Estimates for ideal, clean interfaces

Compound	Functional	Remark	Result
Cmcm TaB(001) on Pmmm KAuO$_2$(011)	ML-r2SCAN+rVV10	this method failed a lab check: work of separation	separation work 3.59 J m⁻²
Pnma SrIn$_2$O$_4$(001) on Fm-3m NaF(100)	ML-r2SCAN+rVV10	-	separation work 0.82 J m⁻²
Fm-3m Pt(100) on F-43m InP(111)A	ML-r2SCAN+rVV10	this method failed a lab check: work of separation	separation work 3.27 J m⁻²
Pm-3m SrHg(100) on Pbca ZnSb(001)	ML-r2SCAN+rVV10	this method failed a lab check: work of separation	separation work 1.21 J m⁻²
Au(111)–Ta-terminated CuAl2-type Ta$_2$B(001) interface	ML-r2SCAN+rVV10	this method has passed no lab check, and failed one on pairs that react	ideal work of separation (W$_{sep}$) 4.06 J m⁻²
NiAl(110)–ruthenium diboride-type RuB$_2$(110) interface	ML-r2SCAN+rVV10	this method has passed no lab check, and failed one on pairs that react	ideal work of separation (W$_{sep}$) 3.49 J m⁻²
P4$_2$/ncm AuBr(001) on I4/mmm Sr$_4$P$_2$O(001)	ML-r2SCAN+rVV10	-	separation work 0.41 J m⁻²
Hf(0001) on MoN-ended MoN(11−20) (δ-MoN structure)	ML-r2SCAN+rVV10	this method has passed no lab check, and failed one on pairs that react	ideal work of separation (W$_{sep}$) 4.67 J m⁻²
Pm-3m TiIr3(110) on Fd-3m YIr2(111)	ML-r2SCAN+rVV10	-	separation work 4.57 J m⁻²
Fm-3m Co(111) on Pm-3m HoHg(110)	ML-r2SCAN+rVV10	-	separation work 2.95 J m⁻²
Fd-3m Y2Ti2O7(110) on Fd-3m ZnAl2S4(110)	ML-r2SCAN+rVV10	-	separation work 0.78 J m⁻²
Pmc2$_1$ InGaN$_2$(100) [wurtzite (11-20)] on Fddd Ag$_2$SeO$_4$(001)	ML-r2SCAN+rVV10	-	separation work 1.13 J m⁻²
Pmmn Cu3Al(001) on P-62m TaN(10-10)	ML-r2SCAN+rVV10	-	separation work 3.36 J m⁻²
P6/mmm YB$_2$(10-11) on C2/c BiVO$_4$(11-1)	ML-r2SCAN+rVV10	this method failed a lab check: work of separation	separation work 2.51 J m⁻²
P6/mmm HfB$_2$(10-11) on F-43m TiPtSn(110)	ML-r2SCAN+rVV10	this method failed a lab check: work of separation	separation work 3.24 J m⁻²
P63/mmc Os(0001) on Pm-3n Nb3Pt(100)	ML-r2SCAN+rVV10	-	separation work 5.47 J m⁻²
Re(0001)–N-terminated TaN(11−21) (ε-TaN type) interface	ML-r2SCAN+rVV10	this method has passed no lab check, and failed one on pairs that react	ideal work of separation (W$_{sep}$) 3.55 J m⁻²
P63mc ZnS(0001)A [4H polytype] on R-3m Ca2AsI(0001)	ML-r2SCAN+rVV10	-	separation work 0.69 J m⁻²
P6$_3$/m Nb$_3$Te$_4$(10-10) on Pnma CaTiO$_3$(010)	ML-r2SCAN+rVV10	this method failed a lab check: work of separation	separation work 0.99 J m⁻²
Cmcm ZrSi$_2$(010) on P2$_1$2$_1$2$_1$ BaGeO$_3$(001)	ML-r2SCAN+rVV10	this method failed a lab check: work of separation	separation work 1.23 J m⁻²
P6/mmm FeSn(10-10) on P4mm BaTiO$_3$(210)	ML-r2SCAN+rVV10	this method failed a lab check: work of separation	separation work 1.07 J m⁻²
Fd-3m LaNi$_2$(110) on Pm-3n Nb$_3$Pt(110)	ML-r2SCAN+rVV10	-	separation work 4.24 J m⁻²
Pm-3m ZrRh$_3$(100) on P4$_2$/nmc HfO$_2$(001)	ML-r2SCAN+rVV10	this method failed a lab check: work of separation	separation work 2.23 J m⁻²
Pm-3m TbHg(110) on Fd-3m C(110)	ML-r2SCAN+rVV10	this method failed a lab check: work of separation	separation work 3.61 J m⁻²
Pd(001) on NbC(001) (rock salt structure)	ML-r2SCAN+rVV10	this method has passed no lab check, and failed one on pairs that react	ideal work of separation (W$_{sep}$) 3.15 J m⁻²
P63/mmc Ti(10-11) on P-3m1 Ta2C(0001)	ML-r2SCAN+rVV10	-	separation work 5.13 J m⁻²
Pt(111)–HfO$_2$(001) (tetragonal zirconia type) interface	ML-r2SCAN+rVV10	this method failed a lab check: a work of adhesion's change between two substrates	ideal work of separation (W$_{sep}$) 1.27 J m⁻²
P6$_3$/mmc Ti$_2$GaC(0001) on Pm-3m Ti$_3$InN(110)	ML-r2SCAN+rVV10	-	separation work 3.75 J m⁻²
Im-3m Ta(110) on Pnma IrSi(010)	ML-r2SCAN+rVV10	-	separation work 4.94 J m⁻²
Pm-3m BaZrO3(110) on Fm-3m NaBr(110)	ML-r2SCAN+rVV10	-	separation work 1.02 J m⁻²
I4/mmm SrGa4(101) on P6/mmm LaGa2(10-11)	ML-r2SCAN+rVV10	-	separation work 2.14 J m⁻²
Fm-3m Ag(100) on I4/mmm Gd2BiO2(103)	ML-r2SCAN+rVV10	-	separation work 1.19 J m⁻²